Rough figures, taken from calculations and perturbed at random

crystal  space group  case  functional  remark  result
silicon carbide  P6_3mc, hexagonal  germanium–vacancy pair moving on the silicon sublattice, 4H, charge state -2, unpaired electrons: 2  approximate r2SCAN  -  (0 0 1) in-plane migration barrier 3.09 eV
zinc blende indium phosphide  -  oxygen-for-phosphorus substitution next to a beryllium-for-indium substitution  approximate HSE06  -  (0/2+) charge transition level above the VBM 0.15 eV
CuAu-I ordered InGaAs2  P-4m2  Be on Ga's site next to Si on In's site, an ordered alloy  approximate HSE06  -  E_bind (Fermi energy at the valence band edge, > 0 is attractive) 0.77 eV
2H-aluminum nitride  -  zirconium-for-aluminum substitution next to a boron-for-aluminum substitution  approximate HSE06  -  (−/0) charge transition level above the VBM 5.06 eV
cubic zinc selenide  -  interstitial hydrogen next to an indium-for-zinc substitution  approximate HSE06  -  E_bind ((In_Zn-H_i)^{2+} formed from In_Zn^{+} + H_i^{+}, > 0 is attractive) -0.19 eV
hafnium oxide  P2_1/c, monoclinic  cobalt interstitial migration, monoclinic, charge state 0, unpaired electrons: 1  approximate r2SCAN  -  (1 0 0) in-plane migration barrier 2.02 eV
alumina  R-3c, rhombohedral  lanthanum interstitial migration, corundum, charge state +3  approximate r2SCAN  r2SCAN's barrier changed by -0.49 eV from the smaller supercell to the larger, so it may not be converged in the cell's size; In r2SCAN a form with the displaced host atom further from the guest, or the host further rearranged, lies up to 0.6 eV below the lowest compact form  3D migration barrier 4.39 eV
monoclinic gallium oxide  -  titanium-for-gallium substitution next to a germanium-for-gallium substitution  approximate HSE06  -  E_bind (Fermi energy at the conduction band edge, > 0 is attractive) -0.07 eV